# Machine-learning estimates for real and hypothetical materials (not first-principles results)

amorphous Sb62Ta38 oxynitride with 12% N
functional: ML-r2SCAN meta-GGA
remark: a learned potential made the glass
energy of formation (E_form): -2.03 eV per atom

bilayer Zr2SiAsS2
functional: ML-r²SCAN+rVV10
remark: this method failed a lab check
ideal work of separation: 0.423 J m⁻²

monoclinic Sr6Te5Se (#12), (10-1) face, from the bulk band edges
functional: ML-HSE06 hybrid DFT
valence band maximum below the vacuum level: 4.90 eV

monoclinic Sr2N2C (#15)
functional: ML-r2SCAN meta-GGA
static k value: 13.2

monoclinic Ba12Sr4PtTi15O48 (#8)
functional: ML-HSE06 hybrid DFT
electronic part of the relative permittivity (εel): 4.93

Te (10-10) on a PtAs2 (110) substrate
functional: ML-r²SCAN+rVV10 with HSE06 band edges
valence band discontinuity ΔEv (positive if higher in Te): 0.36 eV

ScPd2Ga deposited on Si (111), with Zr segregation
functional: ML-r2SCAN meta-GGA
interfacial energy per unit area (γ_int): -0.04 J m⁻²

Al(111) on Nb-ended NbB2(0001) (aluminium diboride structure)
functional: ML-r²SCAN+rVV10
remark: this method failed a lab check
work of separation W_sep: 4.12 J m⁻²

orthorhombic Gd3InS6 (#58), (100) face
functional: ML-r2SCAN meta-GGA
valence band maximum below the vacuum level: 5.92 eV

rhombohedral Ba6N2S3 (#167)
functional: ML-HSE06 hybrid DFT
predicted band gap Eg: 2.00 eV

triclinic Ru3Al2Si3 (#2), F at an interstitial site, at the allowed chemical potentials that minimize its formation energy
functional: ML-r²SCAN with HSE06 band edges
remark: further charges may be stable
defect formation enthalpy with the Fermi energy at midgap: 2.69 eV

Cs4LiNaSb2 (P-6m2)
functional: ML-r²SCAN+rVV10
mh*: 2.64 m₀